Estimated by a model fitted to DFT

crystal & space group & case & functional & result \\
\hline
Ga2O3 & C2/m & Mn migration by the interstitial mechanism, β-phase, charge +1 & ML-estimated HSE06 & migration enthalpy 0.31 eV \\
CdTe & F-43m & interstitial Mn in charge state +1, zinc-blende & ML-estimated HSE06 & long-range migration barrier 0.5 eV \\
cubic BN & - & Co_int in the 0 charge state & surrogate r2SCAN & energy barrier for diffusion (excluding formation) 0.73 eV \\
SnO & P4/nmm & Sb in interstitial configuration carrying total charge +5, tetragonal & ML-r2SCAN & activation energy for migration 1.57 eV \\
ZrN & Fm-3m & Cr hopping via vacancies, rock-salt, on N's site, paired with a vacancy of N & ML-predicted r2SCAN & migration barrier 3.76 eV \\
TiO2 & - & interstitial Cl in the +3 charge state, anatase & ML-estimated r2SCAN & migration enthalpy 1.46 eV \\
SnO2 & P42/mnm & Y hopping via vacancies, rutile, on Sn's site, paired with a vacancy of Sn, charge -5 & surrogate r2SCAN & migration barrier 2.81 eV \\
GeO2 & P42/mnm & Cu hopping via vacancies, rutile, on Ge's site, paired with a vacancy of Ge, charge -6 & surrogate r2SCAN & migration enthalpy 2.21 eV \\